Surrogate-model predictions

The Si_O-F_O complex in m-HfO2 was studied in estimated HSE06 (remark: shallow levels aren't counted), where its (3-/1-) defect level above the top of the valence band equals 5.65 eV.